ML-r2SCAN+U gives La3ScO6 (Cmc21, no. 36) a widest phonon gap of 28 cm-1.
ML-r²SCAN predicts that RbAcLa2F10 (Cc, no. 9) has a widest phonon gap of 17 cm-1.
ML-r²SCAN gives RhTi3S6 (P-31c, no. 163) a widest phonon gap of 13 cm-1.
ML-r2SCAN+rVV10 gives Li3VSe4 (P-43m) a widest phonon gap of 88 cm-1.
ML-r2SCAN+rVV10 gives CrFeP4S12 (P-1, no. 2) a widest phonon gap of 66 cm-1.
ML-r²SCAN gives Ta2P (P-31m, no. 162) a widest phonon gap of 105 cm-1.
ML-r²SCAN predicts that CsCrSb2Te7 (P2, no. 3) has a widest phonon gap of 19 cm-1.
ML-r²SCAN predicts that CuAlTeO6 (P42nm, no. 102) has a widest phonon gap of 23 cm-1.
ML-r2SCAN+rVV10 predicts that ZnBeSe2 (Pmn21, no. 31) has a widest phonon gap of 156 cm-1.
ML-r2SCAN+rVV10 predicts that La2In6Bi9B3O30 (Cmc21, no. 36) has a widest phonon gap of 190 cm-1.
ML-r²SCAN gives HgGa4As4Se (R3m) a widest phonon gap of 9 cm-1.
ML-r2SCAN+rVV10 gives La8SiSb5 (I-4, no. 82) a widest phonon gap of 25 cm-1.